Compound & Symmetry & Functional & Vibrational free energy (200 K) [meV/atom] \\
\hline
cubic Ca$_6$HfO$_8$ & Fm$\bar{3}$m, cubic & ML-DFT-r2SCAN & 48.2 \\
cubic Y$_3$Tl$_3$Fe$_2$O$_{12}$ & Ia$\bar{3}$d, cubic & ML-r2SCAN+U & 42.6 \\
triclinic Cd$_2$P$_2$O$_7$ (cadmium diphosphate) & P$\bar{1}$, triclinic & ML-DFT-r2SCAN & 73.5 \\
Rb4Be3O5 & C2/c & ML-DFT-r2SCAN & 48.2 \\